Estimated by a model fitted to DFT

Compound, Theory, Remark, Work of separation [J/m²]
Cu2ZnSnS4(100) [I-4] on top of CuBSe2(101) [I-42d], ML-estimated r²SCAN+rVV10, -, 1.2
CuBSe2(101) [I-42d] on top of BaSe(100) [Fm-3m], ML-estimated r²SCAN+rVV10, -, 0.8
GaP(100) [F-43m] on top of CaHBr(001) [P4/nmm], ML-estimated r²SCAN+rVV10, -, 0.3
Fm-3m HfN(100) on Pmc21 InGaN2(010) [wurtzite (10-10)], ML-estimated r²SCAN+rVV10, this method failed a lab check: work of separation, 2.6
Imma BaAg2(121) on P63/mmc MoTe2(0001), ML-estimated r²SCAN+rVV10, this method failed a lab check: work of separation, 0.8
Ta2Ni(101) [I4/mcm] on top of In(101) [I4/mmm], ML-estimated r²SCAN+rVV10, -, 3
Yb(111) [Fm-3m] on top of CaHCl(001) [P4/nmm], ML-estimated r²SCAN+rVV10, this method failed a lab check: work of separation, 0.3
InN(10-10) [P63mc] on top of Nd2O2Se(0001) [P-3m1], ML-estimated r²SCAN+rVV10, -, 1.3
ZrGe2(001) [Cmcm] on top of Ti2N(110) [P42/mnm], ML-estimated r²SCAN+rVV10, -, 3.7
TaMoN(001) [P4/nmm] on top of BaTe(100) [Fm-3m], ML-estimated r²SCAN+rVV10, this method failed a lab check: work of separation, 0.8
Ta2Ni(110) [I4/mcm] on top of KLaO2(0001) [R-3m], ML-estimated r²SCAN+rVV10, this method failed a lab check: work of separation, 0.6
Fddd Sc2Se3(001) on Fm-3m SnTe(100), ML-estimated r²SCAN+rVV10, -, 0.5
TaN(100) [Fm-3m] on top of Ir4Si5(001) [P21/m], ML-estimated r²SCAN+rVV10, -, 2.9
B6P(10-11) [R-3m] on top of CdS(110) [F-43m], ML-estimated r²SCAN+rVV10, -, 1.8
Pt(001) on TaN-ended TaN(11−21) (ε-TaN structure), ML-estimated r²SCAN+rVV10, "this method has passed no lab check, and failed one on pairs that react", 4
R-3m B(01-12) on Pca21 ZrO2(100), ML-estimated r²SCAN+rVV10, -, 2.9
V2C(111) [Pbcn] on top of CoSn(10-10) [P6/mmm], ML-estimated r²SCAN+rVV10, -, 3.7
R-3m GaGeTe(0001) on I41/amd TiO2(101), ML-estimated r²SCAN+rVV10, -, 0.3
Pm-3m SrTiO3(100) on R-3m NaRhO2(10-14), ML-estimated r²SCAN+rVV10, -, 1.5
Au(111) [Fm-3m] on top of Si3Ge(112) [P-4m2] [diamond structure (110)], ML-estimated r²SCAN+rVV10, this method failed a lab check: work of separation, 2.3
Fm-3m HfC(100) on Fm-3m Ag(111), ML-estimated r²SCAN+rVV10, -, 1.6
PaIr3(110) [Pm-3m] on top of ScPt3(100) [Pm-3m], ML-estimated r²SCAN+rVV10, -, 4.3
Sb2Te(0001) [P-3m1] on top of Ni3C(10-14) [R-3c], ML-estimated r²SCAN+rVV10, -, 2.2
NbRu(110) [P4/mmm] on top of Pa(110) [I4/mmm], ML-estimated r²SCAN+rVV10, -, 4.3
Zr(0001) [P63/mmc] on top of Ba5Ta4O15(0001) [P-3m1], ML-estimated r²SCAN+rVV10, this method failed a lab check: work of separation, 2
Ti3SiC2(10-12) [P63/mmc] on top of Cu2CdSiTe4(001) [I-42m], ML-estimated r²SCAN+rVV10, this method failed a lab check: work of separation, 1.3
ZnS(110) [F-43m] on top of Cu3NbS4(100) [P-43m], ML-estimated r²SCAN+rVV10, -, 0.6
Be(0001) [P63/mmc] on top of TiIr3(110) [Pm-3m], ML-estimated r²SCAN+rVV10, -, 5.2
Cmcm AgCuS(010) on Pnma CaZrO3(010), ML-estimated r²SCAN+rVV10, -, 0.5
ZrB12(111) [Fm-3m] on top of MnIr(110) [P4/mmm], ML-estimated r²SCAN+rVV10, -, 4.8
I4/mcm Pt3Ge(101) on Fd-3m Si(110), ML-estimated r²SCAN+rVV10, this method failed a lab check: work of separation, 3.2
P63/mmc PtSb(10-10) on Pnnm OsAs2(010), ML-estimated r²SCAN+rVV10, this method failed a lab check: work of separation, 1.9